Estimated by a model fitted to DFT

When a N–As defect pair (N_O–As_O) in rutile tin dioxide (P4_2/mnm) is calculated with surrogate HSE06, the binding energy (positive if they attract) (As_O(+4) + N_O(0) → As_O–N_O(+4)) is 3.14 eV.

We ran ML-HSE06 on a S–Hf defect pair (S_O–Hf_La) in hexagonal lanthanum oxide (P-3m1) and found that its binding energy (positive if they attract) (between neutral defects) is 0.66 eV.

We ran surrogate HSE06 on Ga on Al's site next to Sn on Al's site in alpha-Al2O3 (R-3c) and found that its binding energy (positive if they attract) (Ga_Al(-2) + Sn_Al(-1) → Ga_Al–Sn_Al(-3)) is -0.22 eV.

We ran estimated HSE06 on a Li–As defect pair (Li_Al–As_Al) in wurtzite aluminum nitride and found that its binding energy (positive if they attract) (between neutral defects) is 5.75 eV.